These calculated values have been blurred a little, so none is exact

formula, system, method, remark, result
monoclinic HfO2, silicon on the hafnium site complexed with calcium on the hafnium site, approximate hybrid DFT (HSE06), the host may rearrange around Ca_Hf–Si_Hf(+1); a lower state of Ca_Hf–Si_Hf(+1) may be missing; the host may rearrange around Ca_Hf(0), "binding energy Eb (Ca_{Hf}⁰ + Si_{Hf}⁺ ⇌ (Ca_{Hf}–Si_{Hf})⁺, energy released on pairing) 1.41 eV"
low quartz (SiO2), oxygen vacancy defect complexed with zirconium on the silicon site, approximate hybrid DFT (HSE06), Zr_Si–v_O(+2) may not be converged, "binding energy Eb (Zr_{Si}⁰ + Vac_{O}²⁺ ⇌ (Zr_{Si}–Vac_{O})²⁺, energy released on pairing) 1.78 eV"